Estimates, from a fitted model

Columns: ML-estimated average volume per atom [Å³]; ML-estimated heat of formation [eV atom⁻¹]
GdGa5Co, 17.4 -0.46
Al2Fe0.935C5.65F0.35H0.408, 10.8 -0.06
K1.5Na0.5Ti2NiH12O6F12, 10.8 -2.10
YPtGa2, 18.4 -0.93
Sr8Ni7C4Br9, 23 -1.11
AgTi6Br13, 26 -1.34
Ca3LiO6Ru, 11.9 -2.56
CrCu2SbS6 (P21/c), 19.8 -0.45
K2AgBr3, 31 -1.53
RbV(HO2)2, 13.8 -1.88
Lu5Co2 (C2/c, No. 15), 23 -0.23
AsH5AuC5ClO, 13.1 -0.12
MgTbSe2Br, 26 -1.89
Na2MnF5, 13.0 -2.94
O7P2RbYb (P2_1/c, No. 14), 15.0 -2.96
TlTi3Se3, 20 -1.05
BaBi2O4, 19.1 -1.80
H3Rb3Se9Te2, 28 -0.42
FeAs2S4, 21 -0.31
SrAu2F12, 16.0 -1.57
La3Si3Br2, 26 -1.35
Sr8In4Ni3N5, 22 -0.65
FeIn3 (P63/mmc), 21 -0.03
Te2Zn3Cl2O6, 17.0 -1.44